ML estimates for possibly hypothetical materials (not simulated directly).

When crystalline W3ZrC4 on amorphous Al2O3 is calculated with ML-r²SCAN (remark: a learned potential made the glass), the unrelaxed work of separation is 1.3 J/m².
We ran ML-r²SCAN on IrRh on amorphous ZrO2 with 7 O/nm² between them (remark: a learned potential made the glass) and found that its unrelaxed work of separation is 1.9 J/m².
We ran ML-r²SCAN on a crystalline TaYN2/a-Al2O3 stack, with 7 interfacial O atoms per nm² (remark: a learned potential made the glass) and found that its unrelaxed work of separation is 3.8 J/m².
When a crystalline Zr3Pt/a-ZrO2 stack is calculated with ML-r²SCAN (remark: a learned potential made the glass), the unrelaxed work of separation is 4.3 J/m².
We ran ML-r²SCAN on a NiZn/a-HfSiO4 stack (remark: a learned potential made the glass) and found that its unrelaxed work of separation is 0.6 J/m².
We ran ML-r²SCAN on Pt3Mn on amorphous HfO2 (remark: a learned potential made the glass) and found that its unrelaxed work of separation is 1.7 J/m².
When a crystalline MoAlN2/a-Al2O3 stack, with 2 interfacial O atoms per nm² is calculated with ML-r²SCAN (remark: a learned potential made the glass), the unrelaxed work of separation is 3.2 J/m².
We ran ML-r²SCAN on an Ir3Zr/a-Al2O3 stack, with 2 interfacial O atoms per nm² (remark: a learned potential made the glass) and found that its unrelaxed work of separation is 2.7 J/m².
We ran ML-r²SCAN on a crystalline MoVN2/a-HfSiO4 stack, with 7 interfacial O atoms per nm² (remark: a learned potential made the glass) and found that its unrelaxed work of separation is 2.1 J/m².
We ran ML-r²SCAN on a PbAl/a-Al2O3 stack (remark: a learned potential made the glass) and found that its unrelaxed work of separation is 0.8 J/m².
We ran ML-r²SCAN on a crystalline AgTi/a-HfO2 stack, with 4.5 interfacial O atoms per nm² (remark: a learned potential made the glass) and found that its unrelaxed work of separation is 3.5 J/m².
We ran ML-r²SCAN on a crystalline Pt3TiC4/a-Al2O3 stack (remark: a learned potential made the glass) and found that its unrelaxed work of separation is 1.5 J/m².
We ran ML-r²SCAN on a largely disordered Sc3Ni/a-HfO2 stack, with 7 interfacial O atoms per nm² (remark: a learned potential made the glass) and found that its unrelaxed work of separation is 3.7 J/m².
We ran ML-r²SCAN on a ZrSi/a-HfO2 stack (remark: a learned potential made the glass) and found that its unrelaxed work of separation is 2.4 J/m².
When a BeTi/a-Al2O3 stack, with 7 interfacial O atoms per nm² is calculated with ML-r²SCAN (remark: a learned potential made the glass), the unrelaxed work of separation is 2.4 J/m².
When a PtRe/a-Al2O3 stack, with 7 interfacial O atoms per nm² is calculated with ML-r²SCAN (remark: a learned potential made the glass), the unrelaxed work of separation is 1.8 J/m².
We ran ML-r²SCAN on crystalline Al3W on amorphous HfO2 with 2 O/nm² between them (remark: a learned potential made the glass) and found that its unrelaxed work of separation is 2.5 J/m².
When crystalline Al3V on amorphous Al2O3 is calculated with ML-r²SCAN (remark: a learned potential made the glass), the unrelaxed work of separation is 1.5 J/m².
When a largely disordered BaZr/a-ZrO2 stack, with 7 interfacial O atoms per nm² is calculated with ML-r²SCAN (remark: a learned potential made the glass), the unrelaxed work of separation is 3.4 J/m².
We ran ML-r²SCAN on Pt3Al on amorphous SiO2 (remark: a learned potential made the glass) and found that its unrelaxed work of separation is 0.5 J/m².
We ran ML-r²SCAN on a largely disordered PtY/a-ZrO2 stack (remark: a learned potential made the glass) and found that its unrelaxed work of separation is 4.1 J/m².
When Ag3Sn on amorphous HfO2 with 4.5 O/nm² between them is calculated with ML-r²SCAN (remark: a learned potential made the glass), the unrelaxed work of separation is 2.7 J/m².
We ran ML-r²SCAN on a largely disordered Ti/a-ZrO2 stack, with 7 interfacial O atoms per nm² (remark: a learned potential made the glass) and found that its unrelaxed work of separation is 4.1 J/m².
When a largely disordered Al3Cr/a-Al2O3 stack, with 2 interfacial O atoms per nm² is calculated with ML-r²SCAN (remark: a learned potential made the glass), the unrelaxed work of separation is 1.9 J/m².
We ran ML-r²SCAN on a crystalline MoTaN2/a-HfO2 stack, with 7 interfacial O atoms per nm² (remark: a learned potential made the glass) and found that its unrelaxed work of separation is 4.2 J/m².
We ran ML-r²SCAN on a crystalline Ni3Tc/a-Al2O3 stack (remark: a learned potential made the glass) and found that its unrelaxed work of separation is 1.6 J/m².
We ran ML-r²SCAN on a crystalline Ta3HfN4/a-ZrO2 stack, with 2 interfacial O atoms per nm² (remark: a learned potential made the glass) and found that its unrelaxed work of separation is 3.4 J/m².
When a crystalline W3NiN4/a-Al2O3 stack is calculated with ML-r²SCAN (remark: a learned potential made the glass), the unrelaxed work of separation is 1.3 J/m².
When an YPt/a-ZrO2 stack is calculated with ML-r²SCAN (remark: a learned potential made the glass), the unrelaxed work of separation is 3.2 J/m².
We ran ML-r²SCAN on an IrNb/a-SiO2 stack (remark: a learned potential made the glass) and found that its unrelaxed work of separation is 1.8 J/m².
We ran ML-r²SCAN on largely disordered CaPt on amorphous SiO2 (remark: a learned potential made the glass) and found that its unrelaxed work of separation is 2.7 J/m².
When an AlPt/a-HfSiO4 stack, with 2 interfacial O atoms per nm² is calculated with ML-r²SCAN (remark: a learned potential made the glass), the unrelaxed work of separation is 1.8 J/m².